Estimates, from a fitted model

Columns: ML-estimated characteristic Debye temperature [K]; ML-estimated bulk modulus [GPa]; ML-estimated shear modulus [gigapascals]; ML-estimated Young's modulus [gigapascals]
CoAl2, 578 130 80 202
Sn6Co4Pr, 310 100 58 149
Ba2Ca2CoTe2O2, 206 47 25 64
Rh2BaGe2, 261 67 43 107
Hf9SiMo4, 244 140 61 163
Au2Ir3B (P4332), 220 270 67 181
Fe1.29Rh0.71, 367 170 67 175
Al0.8Co6.32W0.8272Te0.0528, 439 200 100 254
TaTe0.53Se1.47, 175 48 25 64
Li0.3MoSe1.8S0.2, 258 71 33 83
InPd3, 270 160 50 143
Ge2S3, 222 20 14 34.3
Re3Ce2Ge5 (#128), 265 140 63 164
Bi2Li3Sc, 242 41 29 68
KFe4Bi12, 146 50 20 53
Ga4Al2Hf, 318 90 50 127